Within ML-r²SCAN+rVV10, a single Al ↔ Ba site swap in barium aluminum arsenide Ba3Al2As4 (space group C2/c) (charge: 0) is found to have a formation energy of a pair of neighbouring anti-site defects of 3.33 eV.
Within ML-r²SCAN+rVV10, glassy 61.9ZnO–13.1In2O3–19SiO2–6Ga2O3 (mol%) (remark: a learned potential made the glass) is found to have a tensile modulus of 93 GPa.
A dilute Au dopant in bcc calcium metal was studied in ML-r²SCAN, where its heat of solution with respect to the pure elemental solute equals -0.92 eV.
TiS (space group P-6m2) was studied in ML-r²SCAN, where its αV/3 at 300 K equals 8.2 ×10⁻⁶ K⁻¹.
Within ML-r²SCAN on a learned potential's paths, Mg migration by the vacancy mechanism in Mg3Zn2 (space group P4132) (path: the easiest) is found to have a diffusion barrier of 0.44 eV.
the nickel gallium sulfide NiGaS2 (space group R3m) was studied in ML-r²SCAN, where its ρ(300 K) equals 49 micro-ohm cm.
Within ML-r²SCAN+rVV10, C2/m MnPS3(001) on Pnma GeS(100) (remark: this method failed a lab check) is found to have a work of separation W_sep of 0.29 J/m².
Sr0.5Pb0.5SnO3/BiSc0.75In0.25O3 on SrTiO3(001) was studied in an ML model of a dielectric-dependent hybrid + SOC (remark: this method failed a lab check), where its VBM of the first layer relative to the second layer equals -0.31 eV.
Within ML-r²SCAN with HSE06 band edges, Sn on Bi's site in LaBiCu2O2Se2 (space group P4mm) (remark: further charges may be stable) is found to have a (0/-) level relative to the valence band maximum of 0.11 eV.
Al on Sn's site in Ra2Sn2As3P (space group C2) was studied in ML-HSE06 (remark: further charges may be stable), where its (0/-) level relative to the valence band maximum equals 0.04 eV.
a Ta5B6/AlN (000-1) Schottky junction was studied in ML-r²SCAN with HSE06 band edges (remark: this method failed a lab check), where its Ec − EF at the interface equals 2.20 eV.
Within ML-r²SCAN+U+rVV10, a (10-14)-oriented surface of zinc vanadium oxide Zn4V2O9 (space group P-3c1) is found to have a surface energy of 1.02 J/m².
amorphous W78Ta22 oxide was studied in ML-r²SCAN (remark: a learned potential made the glass), where its static relative permittivity εr equals 13.2.
Within ML-r²SCAN+rVV10, a neutral vacancy on the sulfur sublattice (V(S)) in P4As2S9 (space group C2/c) (S-rich growth conditions) is found to have a ΔEf of 0.97 eV.
Sc vacancy in Sc6TeO12 (space group R-3) was studied in ML-r²SCAN with HSE06 band edges (remark: further charges may be stable), where its (+/0) level relative to the valence band maximum equals 1.55 eV.
Within ML-HSE06 + SOC, the GaAs–In0.6875Ga0.3125As heterointerface on GaAs(110) (remark: this method failed a lab check) is found to have a CBM of the second layer relative to the first layer of -0.42 eV.
a Hf2Ga/β-Ga2O3 (100) Schottky junction was studied in ML-r²SCAN with HSE06 band edges (remark: this method failed a lab check), where its Ec − EF at the interface equals 0.05 eV.
amorphous As89Ti11 oxynitride with 24% N was studied in an ML model of a learned potential, where its density (d) equals 4.02 g/cm^3.
Within ML-r²SCAN, glassy Si57B18C12Ti13 (remark: a learned potential made the glass) is found to have a mass per unit volume of 4.05 g/cm^3.
Within ML-r²SCAN, Hf8Mg64SbTeN6 (space group Pmmn) is found to have an incompressibility of 51.3 GPa.
Hf (0001) [P6_3/mmc] deposited on GaF3 (0001) [R-3c] was studied in ML-r²SCAN+rVV10 with HSE06 band edges (remark: this method failed a lab check), where its Ec − EF at the interface equals 0.85 eV.
The (110) surface of Mg2OsAg (space group Fm-3m) was studied in ML-r²SCAN, where its surface energy equals 1.33 J/m².
Fe (100) [Im-3m] deposited on CaF2 (110) [Fm-3m] was studied in ML-r²SCAN+rVV10 with HSE06 band edges (remark: this method failed a lab check), where its Ec − EF at the interface equals 2.67 eV.
the β-Al0.75Ga1.25O3–β-Al0.75In0.5Ga0.75O3 heterointerface on β-Al0.75In0.25GaO3(010) was studied in an ML model of a dielectric-dependent hybrid + SOC (remark: this method failed a lab check), where its CBM of the second layer relative to the first layer equals -0.82 eV.
The (0001) surface of CaLaNi2Ge2 (space group P-3m1) was studied in ML-RPBE, where its energy of oxygen adsorption with the revised Perdew–Burke–Ernzerhof (RPBE) functional equals -1.73 eV.
Within ML-HSE06, the rubidium potassium cadmium oxide Rb2K4Cd2O5 (space group P312) is found to have an estimated band-gap energy of 2.47 eV.
the TiN (110)/monolayer MoSSe (Se side down) junction was studied in ML-r²SCAN+rVV10, where its ideal work of separation (unrelaxed) equals 1.11 J/m².
Within an ML model of the study of adsorption in HSE06 (starting from r²SCAN's structures), the (101) surface of Cd2GeS4 (space group I-42m) is found to have an Ead of H using HSE06 of 1.11 eV.
glassy S15Se59Ga26 was studied in an ML model of a learned potential, where its density (d) equals 4.14 g/cm^3.
Within ML-r²SCAN, Ge(SeO3)2 (space group P2_1/c) (calculated at 300 K) is found to have an isotopically pure lattice thermal conductivity of 10.3 W/m·K.
Within ML-r²SCAN, a neutral Sb vacancy in Li3NdSb2 (space group P-3m1) (Sb-rich) is found to have a ΔEf of 3.34 eV.
Within ML-r²SCANh, the cesium lead oxide Cs2Pb2O7 (space group Fd-3m) is found to have a formation energy per atom of -0.77 eV per atom.